Estimates, from a fitted model

Regarding Pb₂Ru, its ML-estimated formation enthalpy is 0.17 eV/atom.